In$_{0.375}$Al$_{0.625}$As$_{0.375}$Sb$_{0.625}$–InAs heterointerface, coherently strained to (001)-oriented In$_{0.375}$Al$_{0.625}$Sb by ML-HSE06 + SOC (remark: this method failed a lab check) → conduction band offset (InAs relative to In$_{0.375}$Al$_{0.625}$As$_{0.375}$Sb$_{0.625}$) -1.04 eV
NiAl(110)–α-In$_2$Se$_3$ monolayer (octahedral In down) interface by ML-r²SCAN+rVV10 → rigid work of separation 2.31 J m⁻²
PdF$_4$ (space group Fdd2), O incorporated on the F sublattice by ML-r²SCAN with HSE06 band edges (remark: further charges may be stable) → (0/1-) CTL above the VBM 2.76 eV
Na$_6$SrAl$_2$Si$_3$As$_2$O$_{16}$ (space group P3) by ML-r²SCAN+rVV10 → elastic shear modulus 36.1 GPa
Rb$_7$Zn$_3$GaPo$_8$ (space group P1) by ML-r²SCAN+rVV10 → predicted bandgap energy 1.36 eV
a-(HfO$_2$)$_{0.685}$(Ta$_2$O$_5$)$_{0.124}$(ZrO$_2$)$_{0.191}$ by ML-r²SCAN (remark: a learned potential made the glass) → low-frequency dielectric constant 20.0
Hf3RhN (space group Cmcm) by ML-r²SCAN → unscreened plasma frequency 3.15 eV
amorphous B54Si46 oxynitride with 55% N by ML-r²SCAN (remark: a learned potential made the glass) → low-frequency dielectric constant 5.17
NaTaO$_3$–KTaO$_3$ heterointerface, coherently strained to (001)-oriented La$_{0.5}$Y$_{0.5}$ScO$_3$ by an ML model of a dielectric-dependent hybrid + SOC (remark: this method failed a lab check) → valence band offset (NaTaO$_3$ relative to KTaO$_3$) 0.00 eV
RbNa2Cu3P2 (space group R-3m) by ML-HSE → E$_{form}$ -0.37 eV per atom
Ca$_2$ScSbO$_6$ (space group P2$_1$/c) by ML-r²SCAN+rVV10 → E$_{form}$ -3.04 eV per atom
TaMoN on AlGaN2(0001) by ML-r²SCAN with HSE06 band edges (remark: this method failed a lab check) → Schottky barrier height for electrons 1.39 eV